Properties predicted by machine learning for possibly hypothetical materials:

compound & space group & functional & shear modulus of elasticity [GPa] \\
\hline
orthorhombic BV2Zn & Cmcm, #63 & ML-DFT-r2SCAN & 114 \\
Lu$_3$BiO$_6$ & Ibca & ML-DFT-r2SCAN & 59 \\
Li2Y2Ge2Ti9O24 & R3m & ML-DFT-r2SCAN & 46.6 \\
AgNbS$_3$ & P$\bar{1}$ & ML-r2SCAN+rVV10 & 17.8 \\